Values estimated by a neural network for known or invented materials (not first-principles results):

ML-r²SCAN+rVV10 predicts that Ba3Ta2O [C2/m] has a bulk modulus B of 22.0 GPa.

ML-r²SCAN+rVV10 with HSE06 band edges gives Mo (110)/monolayer WSe2 (remark: this method failed a lab check) a ΦBn of 0.74 eV.